Calculated results with some random noise added

{"compound": "o-HfO2", "space_group": "Pca21", "system": "Si_Hf substitutional defect with Ta substituting for Hf as its nearest neighbour", "method": "approximate HSE06", "+2/+1 thermodynamic level below the CBM [eV]": 5.57}
{"compound": "monoclinic Ga2O3", "system": "complex of Be substituting for Ga and N on the O site", "method": "approximate HSE06", "remark": "Be_Ga–N_O(+6) has rearranged away from the named sites; the host may rearrange around Be_Ga–N_O(+6); Be_Ga–N_O(+6) may not be converged", "binding energy (positive if they attract) (Be_Ga(+1) + N_O(+4) + h⁺ → Be_Ga–N_O(+6)) [eV]": 2.3}
{"compound": "wurtzite GaN", "space_group": "P63mc", "system": "B_Ga-Li_Ga complex", "method": "approximate HSE06", "neutral binding energy [eV]": 0.56}
{"compound": "Al2O3", "space_group": "R-3c", "system": "Be in interstitial configuration with charge +2, corundum", "method": "approximate r2SCAN", "migration barrier (in all three dimensions) [eV]": 1.87}
{"compound": "Hf0.5Zr0.5O2 in hafnia's polar orthorhombic form, with Hf and Zr in alternate (001) planes", "system": "nearest-neighbor pair of an yttrium atom occupying a hafnium site and titanium substituting for hafnium", "method": "approximate HSE06", "-1/-2 thermodynamic level (from VBM) [eV]": 4}